Estimates from a network trained on simulations for real and hypothetical materials (not simulated directly):

tetragonal Nb₄MnN in P4/mcc, No. 124 / ML-r²SCAN / spin polarisation at Fermi level 9 %
Mg3RhIn in C2/m / ML-r²SCAN / lowest plasmon 12.2 eV
Na2ZnSn3 in P42/mmc / ML-r²SCAN / least unscreened plasma energy over polarisations 1.95 eV
Y₂BiO₂(101) [I4/mmm]/MgB₇(011) [Imma] / ML-r2SCAN+rVV10 / shortest distance across 1.55 Å
tetragonal MoCo₂Ru in P4/mmm, No. 123 / ML-r²SCAN / colour CIELAB (L*) 87.0
tetragonal Rh₄Cu₃Ge in I4/mmm, No. 139 / ML-r²SCAN / states at Fermi level 0.97 per eV per atom
hexagonal CaYPd₄Hg₂ in P6̄m2, No. 187, neutral V_Pd, Pd-rich / ML-r²SCAN / change of net moment 0.00 μB
orthorhombic CrP₂S₆ in Fdd2, No. 43 / ML-r²SCAN / electron polaron binding 67 meV
triclinic PbAl₂NH₈I₂Br in P1, No. 1 / ML-r²SCAN / density 3.46 g/cm³
hexagonal CaIn₂Ge₂ in P6₃/mmc, No. 194 / ML-r²SCAN / interband ε2 (5 eV) 7.05
monoclinic CsY(NH₂)₄ in Cc, No. 9 / ML-r²SCAN / hole density of states mass 8.6 m_e
RuScAl in Imma / ML-r²SCAN / hydrostatic bulk modulus 142 GPa
AgInCr4S8 in F-43m / ML-r²SCAN / Poisson ratio 0.325
tetragonal LaRhCoAlSn in P4/nmm, No. 129 / ML-r²SCAN / reflectance (633 nm) 52.2 %
tetragonal Ba₂Au₃Zn₄Sn in P4̄m2, No. 115 / ML-r²SCAN / resistivity times mean free path along worst axis 49.5 ×10⁻¹⁶ Ω m²
monoclinic PtCu₃Te₂ in C2/m, No. 12 / ML-r²SCAN / volume 19.1 Å³ per atom
trigonal Fr₃LaSb₂Se₆ in P3̄m1, No. 164 / ML-r2SCAN with spin–orbit coupling / valence spin splitting coefficient α 0.0000 eV Å
monoclinic Be₂P₂S₆ in C2/m, No. 12 / ML-r2SCAN and r2SCAN+rVV10 / highest polar longitudinal frequency 678 cm-1
orthorhombic CrSn₁₂Au₃ in Pmmm, No. 47 / ML-r²SCAN / interband ε2 (2 eV) 27.8
hexagonal Mg₃CaTiWO₉ in P6₃mc, No. 186 / ML-r²SCAN / estimated band gap with spin-orbit coupling 3.46 eV
monoclinic Al₅La₂ in C2/m, No. 12 / ML-r²SCAN / reflectance (550 nm) 58.9 %
rhombohedral LaAl₃(BO₃)₄ in R32, No. 155, (101̄1)-oriented surface, from the bulk band edges / ML-HSE06 / electron affinity 1.31 eV
monoclinic CsUOBr₄ in C2/m, No. 12 / ML-r2SCAN+rVV10 / longitudinal sound speed 2.50 km/s
monoclinic AgBi₅Sb₄O₁₈ in Cm, No. 8 / ML-r²SCAN / elastic constant (C13) 59 GPa